These notes report only estimates from a machine-learned model of what the named methods would give, not calculations or measurements. Some random noise has been added.

Surrogate r2SCAN relaxed work of adhesion for tetragonal zirconia-type HfO2(101) coated with Nb(110), with H at 0.56 monolayer coverage at the boundary (remark: not checked against measurements): 1.0 J/m2.
As for Os(0001) on MnP-type NiGe(111) with 11.4 atoms of Al per square nanometre where the two meet (remark: this method has passed no lab check, and failed one on pairs that react), the relaxed separation work (lower of the values for leaving the impurity on the film or on the substrate) with surrogate r2SCAN+rVV10 comes out at 3.0 J/m².
Next is Au(001)/spinel-type MgGa2O4(001) with F at an areal density of 2.9 nm^-2 between film and substrate (remark: this method failed a lab check: a work of adhesion's change between two substrates), where surrogate r2SCAN+rVV10 puts the interfacial work of separation (both surfaces relaxed, impurity retained by the one that binds it more strongly) at 1.04 J/m2.
Surrogate r2SCAN+rVV10 | CrB-type NbB(010) coated with TiN(001), with 9.6e14 atoms/cm² of Cl at the boundary (remark: this method has passed no lab check, and failed one on pairs that react) | relaxed separation work | about 0.75 J/m²
Within the surrogate r2SCAN approximation, the work of adhesion (energy per area to part the interface into relaxed surfaces, leaving the impurity where the energy is lower) for an interface holding 11.9 atoms/nm² of N between W(110) and rock salt-type TiN(110) (remark: not checked against measurements) takes the value 2.73 J/m².
Our surrogate r2SCAN estimate of the relaxed work of separation for the interface between TiN(001) and Al2O3(0001) (corundum structure) containing a sheet density of 7.2e14 N atoms per cm² (remark: not checked against measurements) is 0.8 J/m2.
The value we adopt for the surrogate r2SCAN+rVV10 relaxed interfacial work of separation of Nb(110) bonded to Nb2O5(111) (B-type pentoxide structure) with 13.9 atoms/nm² of O in between (remark: this method failed a lab check: a work of adhesion's change between two substrates) is 1.4 J/m2.
Modelling NiAl(110) on Y-ended aluminium diboride-type YB2(11-21) with 0.71 ML of Ti between them (remark: this method has passed no lab check, and failed one on pairs that react) with surrogate r2SCAN+rVV10, one finds that the relaxed adhesion energy (work per area to split the interface, minimized over which surface keeps the impurity) is 2.71 J/m².
